ML estimates for real and hypothetical materials (not first-principles results).

Crystal, Space group, System, Theory, Formation energy [eV]
C17H16N4O2, P-1, "neutral oxygen vacancy, μ_O at the O-rich limit", ML-r²SCAN, 2.40